Estimates, from a fitted model

For each compound: ML-estimated bulk modulus [GPa]; ML-estimated atomic volume [Å³/atom]; ML-estimated shear modulus [gigapascals]; ML-estimated linear thermal expansion coefficient [10⁻⁶ K⁻¹]
Zn0.8Be0.2Te is 54 26.9 26 8.4
NdGdO₃ is 141 14.96 68 9.9
Ca₁.₀₁Sn₀.₉₅₉₅Zr₀.₀₅₀₅Fe₀.₀₁Si₀.₉₈O₅ is 120 12.25 56 8.2
rhombohedral Sn₂PbO₄ (R-3m) is 44.6 16.46 26 12.0
Cr₂S₅ is 62 17.10 45 11.3
Li₂CdAg is 44.6 17.18 17 26.7
YFeSe₃ is 56 22.1 26 13.8
Na₂TaS₄ is 23.6 23.5 11 25.3
NaMnO4 (Pnma) is 24.1 14.11 12 34.5
NdInGe is 67 24.2 34 15.1
SrReH9 is 26.5 9.66 18 24.7
Tb₃NdTiO₈ is 154 13.49 77 9.0
YV is 68 22.3 27 8.9
La₃Si₂Br₁₇ is 18.4 33.4 7.6 26.0
Sn₄N is 53 23.5 22 15.0
GdPd2.88Pt0.12B0.35 is 148 16.28 48 12.2
CaCdAsF is 62 19.60 32 17.6
Zn₃As₂S₈ is 32.9 22.1 19 12.4
Zr₂AlN is 157 16.01 100 7.8
Ba₃Si is 14.6 46.2 7.3 21.4
Cs₀.₂₅K₀.₇₅O₁.₈₇ is 22.7 19.78 8.0 34.0
Nb2Te2O9 is 55 14.28 36 9.0
Ba₃Cu₄MoO₁₀ is 76 14.76 35 12.4
NaHfS2 is 67 19.47 38 18.0
Ca₆Fe₅Re₃AgS₂₁ is 53 20.9 24 12.4
Al13N2 is 91 15.93 48 14.2
GdNi6Sn6 is 116 17.37 57 12.5
Sr₂MgSO₆ is 125 11.55 72 13.3
LiReO3 is 163 9.93 90 10.6
BaNi₂F₆ is 68 13.13 33 16.9
CeAl₂Ge₂ is 75 22.0 38 12.4
triclinic AsCoF₈ (P-1) is 18.5 13.03 12 22.9